Machine-learning estimates, not calculations

1. Co(110) [Fm-3m] on an YSi2(11-20) [P6/mmm] substrate: surrogate r²SCAN+rVV10 ideal work of separation 3.46 J m-2
2. Y3Ge5(010) [Fdd2] on an AlO2H(100) [Pnma] substrate: surrogate r²SCAN+rVV10 (remark: this method failed a lab check: work of separation) ideal work of separation 0.54 J m-2
3. I41/amd TbAsO4(110) on I4/mcm CsN3(101): surrogate r²SCAN+rVV10 ideal work of separation 0.76 J m-2
4. V6C5(0001) [P3112] on a PbI2(0001) [P63mc] substrate: surrogate r²SCAN+rVV10 (remark: this method failed a lab check: work of separation) ideal work of separation 0.63 J m-2
5. NaYS2(10-14) [R-3m] on a BaTe3(001) [P-421m] substrate: surrogate r²SCAN+rVV10 ideal work of separation 0.3 J m-2
6. Ibam Ba2ZnSb2(010) on P4/mbm KAlF4(001): surrogate r²SCAN+rVV10 ideal work of separation 0.38 J m-2
7. Fd-3m TiW(111) [bcc (111)] on Fm-3m InTe(111): surrogate r²SCAN+rVV10 ideal work of separation 3.33 J m-2
8. Gd2BiO2(101) [I4/mmm] on a NbRu(101) [P4/mmm] substrate: surrogate r²SCAN+rVV10 ideal work of separation 2.35 J m-2
9. TbZn(110) [Pm-3m] on a HfW2(110) [Fd-3m] substrate: surrogate r²SCAN+rVV10 ideal work of separation 3.58 J m-2
10. ThP(100) [Fm-3m] on a PrMg(100) [Pm-3m] substrate: surrogate r²SCAN+rVV10 ideal work of separation 1.48 J m-2
11. Sn(100) [I41/amd] on a K2SiF6(110) [Fm-3m] substrate: surrogate r²SCAN+rVV10 (remark: this method failed a lab check: work of separation) ideal work of separation 0.19 J m-2
12. InGaAs2(100) [P-4m2] [zincblende (110)] on a CuGaS2(101) [I-42d] substrate: surrogate r²SCAN+rVV10 ideal work of separation 0.77 J m-2
13. Sb(01-15) [R-3m] on an AgGaTe2(110) [I-42d] substrate: surrogate r²SCAN+rVV10 (remark: this method failed a lab check: work of separation) ideal work of separation 0.4 J m-2
14. Fm-3m LaBi(100) on P63/mmc Ti2InN(10-10): surrogate r²SCAN+rVV10 ideal work of separation 1.06 J m-2
15. AlP(110) [F-43m] on a ScN(100) [Fm-3m] substrate: surrogate r²SCAN+rVV10 ideal work of separation 0.76 J m-2
16. FeRh(100) [Pm-3m] on an Y2BiO2(001) [I4/mmm] substrate: surrogate r²SCAN+rVV10 ideal work of separation 2.59 J m-2
17. TbZn(111) [Pm-3m] on a BN(110) [F-43m] substrate: surrogate r²SCAN+rVV10 (remark: this method failed a lab check: work of separation) ideal work of separation 1.79 J m-2
18. Cmcm ScSi(010) on Cmcm FeAl6(001): surrogate r²SCAN+rVV10 ideal work of separation 2.13 J m-2
19. Fm-3m Ni(111) on Pm-3m VIr3(110): surrogate r²SCAN+rVV10 ideal work of separation 4.47 J m-2
20. Fm-3m Pd(111) on Pna21 CdP2(100): surrogate r²SCAN+rVV10 (remark: this method failed a lab check: work of separation) ideal work of separation 2.15 J m-2
21. AgCl(100) [Fm-3m] on a BaWO4(001) [I41/a] substrate: surrogate r²SCAN+rVV10 ideal work of separation 0.73 J m-2
22. YAlO3(001) [Pnma] on an InAs(110) [F-43m] substrate: surrogate r²SCAN+rVV10 ideal work of separation 0.89 J m-2
23. I4/mmm In(101) on Fm-3m GeTe(110): surrogate r²SCAN+rVV10 (remark: this method failed a lab check: work of separation) ideal work of separation 0.67 J m-2
24. Re(0001)/IrSi(011) stack: surrogate r²SCAN+rVV10 (remark: this method has passed no lab check, and failed one on pairs that react) ideal work of separation 3.95 J m-2
25. Pm-3m KMgF3(100) on P-3m1 CaMg2Sb2(0001): surrogate r²SCAN+rVV10 ideal work of separation 0.74 J m-2
26. CuS(0001) [P63/mmc] on a Ru(0001) [P63/mmc] substrate: surrogate r²SCAN+rVV10 ideal work of separation 2.53 J m-2
27. TaN(10-10) [P-62m] on a Sr3V2O8(01-12) [R-3m] substrate: surrogate r²SCAN+rVV10 (remark: this method failed a lab check: work of separation) ideal work of separation 1.81 J m-2
28. Ni(111)/TiO2-ended BaTiO3(001) stack: surrogate r²SCAN+rVV10 (remark: this method failed a lab check: a work of adhesion's change between two substrates) ideal work of separation 1.8 J m-2
29. Bi4Se3(0001) [R-3m] on a NdGa2(0001) [P6/mmm] substrate: surrogate r²SCAN+rVV10 ideal work of separation 2.38 J m-2
30. FeNi3(100) [Pm-3m] on a ZrSi2(001) [Cmcm] substrate: surrogate r²SCAN+rVV10 ideal work of separation 3.99 J m-2
31. FePt(001) [P4/mmm] on a NiSb(10-11) [P63/mmc] substrate: surrogate r²SCAN+rVV10 ideal work of separation 3.49 J m-2
32. ZrMo2(100) [Fd-3m] on a ThN(111) [Fm-3m] substrate: surrogate r²SCAN+rVV10 ideal work of separation 3.24 J m-2